Surrogate-model predictions

Crystal, Theory, Remark, Work of separation W_sep [J/m²]
cubic YSe(100)/hexagonal Ti(0001) junction, surrogate r2SCAN+rVV10, -, 2.1
hexagonal Ta₃AlC₂(0001)/cubic VRh₃(100) junction, surrogate r2SCAN+rVV10, -, 6
tetragonal TaO₂(100)/orthorhombic Zn₂PN₃(100) junction, surrogate r2SCAN+rVV10, this method failed a lab check: work of separation, 0.8
cubic HgF₂(111)/orthorhombic Sr₂PdO₃(001) junction, surrogate r2SCAN+rVV10, -, 1.2
tetragonal WO₃(001)/hexagonal GaN(11-20) junction, surrogate r2SCAN+rVV10, -, 0.8
P63/mmc NiAs(10-11) on Cmcm HfTe5(021), surrogate r2SCAN+rVV10, -, 1
Ni₂Si(101) covered by Bi(0001), surrogate r2SCAN+rVV10, "this method has passed no lab check, and failed one on pairs that react", 1.5
Pm-3n Nb3Sn(100) on Im-3m Cr(110), surrogate r2SCAN+rVV10, -, 3.4